ScAlTe3 (Cmc21, #36) | ML-r²SCAN | estimated energy band gap: 1.05 eV
CoNbO4(110) (Pbcn, #60) | ML-r²SCAN+U | IP: 7.19 eV
Al3Bi2P3O15 (P21/c, #14) | ML-r²SCAN | m_h*: 4.1 mₑ
amorphous Mg45Al38Si17 oxide | ML-r²SCAN (remark: a learned potential made the glass) | formation energy: -2.99 eV atom⁻¹
tetragonal BaTe3(001)/orthorhombic La2TiO5(100) heterojunction, fit 2 | ML-r²SCAN+rVV10 with HSE06 band edges | band offset VBM(BaTe3) − VBM(La2TiO5): 1.62 eV
CuAl/3C-SiC(110) | ML-r²SCAN | interface energy per unit area: 2.34 J m⁻²
ErAs/Si(110), with Zn segregation | ML-r²SCAN with HSE06 band edges (remark: this method failed a lab check; 4f levels left out) | electron Schottky barrier: 0.54 eV
TiNb2B6 (Cmmm, #65) | ML-r²SCAN | room-temperature resistivity: 9.6 micro-ohm cm
Be2MnN2 (C2/m), at 300 K | ML-r²SCAN | isotopically pure κ_ph: 25.0 W/m-K
C20H40Ag2N2O6S8 (P-1, #2) | ML-HSE06 | estimated energy band gap: 4.01 eV
amorphous Ge27As5Se68 | ML-r²SCAN+D3 (remark: a learned potential made the glass) | formation energy: -0.15 eV atom⁻¹
CaSbO3 (Cm) | ML-r²SCAN | static relative permittivity: 21.6
AlInTe2 (P21/c, #14) | ML-HSE06 | clamped-ion dielectric permittivity ε(∞): 9.5
AgIn2PS2 (I-4m2, #119), In-site Zn | ML-r²SCAN with HSE06 band edges (remark: further charges may be stable) | (0/1−) CTL above the VBM: 0.12 eV
K0.5Na0.5NbO3/La0.5Bi0.5Al0.25Lu0.75O3 on KTa0.25Sb0.75O3(001) | an ML model of a dielectric-dependent hybrid + SOC (remark: this method failed a lab check) | band offset VBM(K0.5Na0.5NbO3) − VBM(La0.5Bi0.5Al0.25Lu0.75O3): -1.06 eV
amorphous Y76Ga8Zr3B13 | ML-r²SCAN (remark: a learned potential made the glass) | formation energy: -0.05 eV atom⁻¹